Rough figures, taken from calculations and perturbed at random

Crystal, Symmetry, System, Method, Remark, Result
wurtzite AlN, -, 1NN complex of the Ge_Al substitutional defect with the N_i defect, approximate HSE06, the host may rearrange around Ge_Al–N_i(-4); Ge_Al–N_i(-4) may not be converged, -2/-4 level relative to the VBM 5.79 eV
"Hf0.5Zr0.5O2 in hafnia's polar orthorhombic form, with Hf and Zr in alternate (001) planes", -, nearest-neighbour pair of a single Hf vacancy and the F_O substitutional defect, approximate HSE06, F_O–v_Hf(+1) can rearrange into a lower defect; the host may rearrange around F_O–v_Hf(+1); the host may rearrange around F_O–v_Hf(0); F_O–v_Hf can rearrange into a lower defect, ε(+1/0) − E_V 1.75 eV
alpha-Al2O3, R-3c, C on Al's site next to Ge on Al's site, approximate HSE06, C_Al–Ge_Al(-2) has rearranged away from the named sites; the host may rearrange around C_Al–Ge_Al(-2), 0/-2 charge-state transition energy above the VBM 5.16 eV
monoclinic ZrO2, P21/c, Mg_Zr-Mg_Zr pair, approximate HSE06, the host may rearrange around Mg_Zr–Mg_Zr(-1), energy released by the reaction Mg_Zr(-1) + Mg_Zr(0) → Mg_Zr–Mg_Zr(-1) 1.44 eV
4H-SiC, -, P_Si-C_i pair, approximate HSE06, -, transition level above valence band (0/-1) 2.07 eV
bulk 2H-WSe2, -, Nb occupying one W site with a vacancy on the W sublattice as its nearest neighbour, approximate HSE06, -, fixed-charge binding energy for Nb_W(-1) + v_W(-2) → Nb_W–v_W(-3) -0.7 eV
rhombohedral LaAlO3, R-3c, nearest-neighbor pair of a vacant oxygen site and a Si_Al substitution, approximate HSE06, -, binding energy (positive if they attract) (between neutral defects) -0.04 eV
cubic Sc2O3, -, substitutional Al on the Sc site adjacent to the V_O defect, approximate HSE06, at or just beyond a band edge in HSE06, -1/-2 level relative to the VBM 5.55 eV
zinc-blende GaAs, -, As vacancy beside N at an As site, approximate HSE06, N_As–v_As(-3) can rearrange into a lower defect; N_As–v_As can rearrange into a lower defect; at or just beyond a band edge in HSE06, E(-1/-3) − E_VBM 0.69 eV
h-BN, -, N on the B sublattice paired with the O-on-N substitution at nearest-neighbour distance, approximate HSE06, the host may rearrange around N_B(-1), association energy for N_B(-1) + O_N(0) → N_B–O_N(-1) 3.92 eV
nickel, Fm-3m, "vanadium–vacancy pair moving on the nickel sublattice, fcc", approximate r2SCAN, -, migration barrier (in all three dimensions) 1.13 eV
bixbyite In2O3, -, substitutional Sn on the In site adjacent to the Mg_In substitutional defect, approximate HSE06, -, binding energy (positive if they attract) (Mg_In(0) + Sn_In(+1) → Mg_In–Sn_In(+1)) 0.17 eV